Neural-network predictions for materials that may not exist

compound  symmetry  functional  remark  result
RbErO₂(0001) (R3̄m) covered by YSb(100) (Fm3̄m), coincidence cell 2  -  ML-r²SCAN+rVV10  this method failed a lab check  work of separation (WoS) 0.28 J/m²
MgH₁₅C₁₀N₉  #14  ML-HSE06  -  estimated band gap 5.63 eV
Lu₂O₇Pd  #26  ML-r²SCAN+rVV10  -  enthalpy of formation -1.96 eV per atom
CoCr₂S₂(001)  #139  an ML model of the study of adsorption in HSE06+D4 (starting from r²SCAN+rVV10's structures)  -  energy change on sulfur adsorption using the HSE06 hybrid functional with Grimme's D4 dispersion 0.72 eV